Surrogate-model predictions

When the Zr_Si substitutional defect as a nearest neighbour of a single O interstitial in zircon, ZrSiO4 is calculated with ML-predicted HSE06, the binding energy associated with Zr_Si(0) + O_i(+1) → Zr_Si–O_i(+1) is 0.7 eV. We ran surrogate HSE06 on Si at a site normally held by Hf with substitutional Hf on the O site as its nearest neighbour in monoclinic HfO2 (remark: shallow levels aren't counted) and found that its location of ε(0/-1) above the valence band edge is 4.77 eV. When diffusing As interstitials in charge state +3 in ZrO2 in P42/nmc (tetragonal) is calculated with ML-predicted HSE06, the long-range migration barrier is 1.91 eV. When the C_i-K_i complex in diamond (C) is calculated with ML-predicted HSE06 (remark: shallow levels aren't counted), the transition level above valence band (0/-1) is 3.58 eV. When interstitial nitrogen diffusion in ZnTe in F-43m (zinc-blende, charge -3) is calculated with surrogate r2SCAN, the kinetic barrier to long-range diffusion is 1.41 eV. We ran estimated HSE06 on the Li_B-P_B pair in zinc-blende BAs (remark: shallow levels aren't counted) and found that its transition level below conduction band (0/-1) is 0.04 eV. When Br on Te's site next to N on Te's site in zinc-blende CdTe in F-43m is calculated with ML-predicted HSE06, the charge-neutral pair binding energy is 1.89 eV. When diffusing Br interstitials in charge state +3 in wurtzite AlN is calculated with ML-estimated r2SCAN, the long-range migration barrier is 1.94 eV. When Zn migration by the vacancy mechanism in SiC in P63mc (4H, on C's site, paired with a vacancy of C, charge 0) is calculated with estimated r2SCAN, the long-range migration barrier is 3.95 eV. When Sb on Sn's site next to interstitial Ni in tetragonal rutile SnO2 is calculated with ML-predicted HSE06 (remark: shallow levels aren't counted), the +2/+1 thermodynamic level (from VBM) is 2.02 eV. We ran ML-estimated HSE06 on a complex of the Hf-on-Sr substitution and In on the Ti sublattice at nearest-neighbour separation in tetragonal SrTiO3 (remark: shallow levels aren't counted) and found that its ε(0/-1) referenced to the valence band edge is 3.38 eV. When a Si atom occupying an In site beside a Ba_In substitution in zinc-blende InP in F-43m is calculated with ML-predicted HSE06 (remark: shallow levels aren't counted), the E_C − ε(+2/+1) is 1.35 eV. We ran surrogate HSE06 on a vacancy on the Mo site beside As on the Mo site in bulk 2H-MoS2 (remark: shallow levels aren't counted) and found that its ε(-2/-3) referenced to the valence band edge is 1.28 eV. We ran estimated HSE06 on the B_N-Mn_i complex in h-BN in P63/mmc and found that its pair binding energy for a Fermi level at the valence band's top is 1.71 eV. When Ca on Si's site next to Ca on Si's site in β-Si3N4 is calculated with estimated HSE06, the binding energy associated with Ca_Si(0) + Ca_Si(0) → Ca_Si–Ca_Si(0) is 1.84 eV. We ran ML-predicted HSE06 on sodium replacing an aluminum atom next to the aluminum vacancy in corundum (Al2O3) (remark: shallow levels aren't counted) and found that its transition level below conduction band (-4/-5) is 5.17 eV. We ran surrogate HSE06 on one O atom in an interstitial position paired with one S atom in place of a host O atom at nearest-neighbour distance in HfZrO4 in Pc (an ordered alloy) and found that its binding energy (positive if they attract) (between neutral defects) is 1.75 eV. When the Si_Y-Ni_i complex in cubic Y2O3 in Ia-3 is calculated with ML-predicted HSE06 (remark: shallow levels aren't counted), the ε(+4/+3) referenced to the valence band edge is 0.32 eV. We ran ML-predicted HSE06 on the Si_Ga-F_i pair in zinc-blende GaP in F-43m and found that its pair binding energy (Si_Ga(+1) + F_i(-1) → Si_Ga–F_i(0)) is 0.57 eV. When C interstitial, q = +2 in Sc2O3 (bixbyite) is calculated with ML-r2SCAN, the diffusion barrier is 1.56 eV. When Mo at a Ga site next to a Li interstitial in β-Ga2O3 is calculated with surrogate HSE06 (remark: shallow levels aren't counted), the transition level for +2/+1 relative to the VBM is 2.72 eV. We ran estimated HSE06 on the 1NN complex of one La atom in place of a host In atom with Mg occupying one In site in bixbyite In2O3 in Ia-3 and found that its pair binding energy (La_In(0) + Mg_In(-1) → La_In–Mg_In(-1)) is 0.09 eV. We ran ML-HSE06 on the C_N substitutional defect in the first coordination shell of the Ag-on-Si substitution in Si2N2O in Cmc21 (remark: shallow levels aren't counted) and found that its thermodynamic charge transition level (+1/0) from the valence band is 0.74 eV. We ran ML-estimated r2SCAN on the Mn interstitial [+3] in rock-salt MgO and found that its diffusion barrier is 0.95 eV. When mobile interstitial Ca, q = +2 in InGaZnO4 in P2/m (ordered crystalline) is calculated with ML-predicted r2SCAN, the migration barrier is 1.15 eV. When Si in interstitial configuration carrying total charge 0 in GaSb in F-43m (zinc-blende) is calculated with estimated r2SCAN, the rate-limiting migration barrier is 0.57 eV. We ran ML-predicted HSE on a complex of the vanadium interstitial and the lithium interstitial in silicon and found that its binding energy (positive if they attract) (between neutral defects) is 0.65 eV. When an extra, interstitial beryllium atom beside tin at a gallium site in wurtzite GaN is calculated with surrogate HSE06, the association energy for Sn_Ga(+1) + Be_i(+2) → Sn_Ga–Be_i(+3) is -1.06 eV. We ran surrogate HSE06 on a complex of Cl at an As site and substitutional Sb on the Ga sublattice in zinc-blende GaAs and found that its binding energy at E_F = the conduction band's bottom is 1.19 eV. We ran surrogate r2SCAN on Ga migration by the interstitial mechanism in LaAlO3 in R-3c (rhombohedral, charge +3) and found that its diffusion barrier is 1.01 eV. We ran estimated HSE06 on the nearest-neighbour pair of Cu occupying one Si site and the As_Si substitutional defect in alpha-quartz SiO2 in P3221 and found that its binding energy when E_F lies at the conduction band's bottom is -1.32 eV. We ran surrogate r2SCAN on vacancy-mediated As_O (V_O partner) carrying total charge +1 in LiTaO3 in R3c (rhombohedral) and found that its diffusion barrier is 2.43 eV.